Values estimated by a neural network (not calculations).

Crystal, Space group, System, Method, Remark, Result
La5Nb2O12, C2/m, "La migration by the vacancy mechanism, charge: 3, path: the easiest", ML-HSE06 on a learned potential's paths, -, migration barrier 2.52 eV
Ac₃AsIn₃Na₉P₈, C2/c, -, ML-DFT-HSE06, -, predicted electronic band gap 1.66 eV
amorphous C44H42Si14 at 2.476 g/cm³, -, -, ML-r2SCAN+rVV10, a learned potential made the glass, Young's modulus E 228 GPa
Al₂Ca₂S₃Se₂(0001) surface, P3̄m1, -, ML-r2SCAN+rVV10, -, valence band maximum below the vacuum level 5.70 eV
B₁₅Ca₂K₅O₃₀Sr₃, C2, vacant strontium site, ML-DFT-HSE06, further charges may be stable, charge-state transition level (1-/0) referenced to the VBM 1.09 eV
"amorphous Nb₂O₅–SiO₂ (90.5 mol% Nb₂O₅, 9.5 mol% SiO₂)", -, -, ML-r2SCAN+rVV10, a learned potential made the glass, volumetric mass density 4.02 g/cm^3
KTaO3/BiGaO3 on BaSn0.25Ge0.75O3(001), -, -, an ML model of a dielectric-dependent hybrid + spin-orbit coupling, this method failed a lab check, barrier height for holes going from KTaO₃ to BiGaO₃ -0.96 eV
HfRh5Zn4, P4/mmm, -, ML-DFT-r2SCAN, -, predicted electronic band gap 0.00 eV
S₃SrU(140) surface, Pnma, from the bulk band edges, ML-r2SCAN+rVV10, -, valence band maximum below the vacuum level 4.93 eV
orthorhombic perovskite BiInO₃, Pna2₁, vanadium substituting for indium, ML-r2SCAN with HSE06 band edges, further charges may be stable, charge-state transition level (0/1+) referenced to the VBM 2.38 eV
C₆SiTa₅(101̄) surface, C2/m, -, ML-RPBE, -, RPBE adsorption energy of CO -0.76 eV
Ag₃MgSeTe, P4₃32, -, ML-HSE06+D3, -, ΔHf -0.35 eV per atom
HfMn₂Ta(001) surface, P4/mmm, -, ML-DFT-r2SCAN, -, work function 3.51 eV
Si₂Zr₃, P4/mbm, "interchange of one Zr atom and one Si atom, charge: 0", ML-DFT-r2SCAN, -, swap energy ΔE_swap for two nearby atoms 4.94 eV
Bi(0001) on C-ended W2C(110) (ζ-Fe2N structure), -, -, ML-r2SCAN+rVV10, this method failed a lab check, reversible work per unit area to separate the interface into two free surfaces 1.02 J/m2
MnO₁₆Th₇, R3̄m, -, ML-DFT-r2SCAN, -, high-frequency dielectric constant ε∞ 5.06